formula	symmetry	method	remark	result
a-SiO2/(Mg,In)O_x/a-HfO2 (Mg:In = 50:50 in the interlayer)	-	ML-DFT (r2SCAN)	a learned potential made the glass; this method failed a lab check; the HfO2 is largely crystalline	shift in threshold voltage -0.264 V
tetragonal Cr5Mo4	I41/acd, #142	ML-DFT (r2SCAN)	-	enthalpy of formation 0.14 eV atom⁻¹